ML-r2SCAN+rVV10 predicts that a titanium diselenide (0001)/ditellurium pentoxide (001) stack has a shortest interatomic distance across the interface of 2.92 Å. ML-r2SCAN+rVV10 with HSE06 band edges gives a tantalum ditelluride (20-1) contact to GST (0001) (remark: this method failed a lab check) a φ_Bp of -0.06 eV. ML-r2SCAN gives Ag3 Sr2 in Cmcm, no. 63 a density ρ of 5.73 g/cm3. ML-r2SCAN+U predicts that Rb3MnCl6 in P21/c has a total magnetic moment per atom of 0.403 μ_B/atom.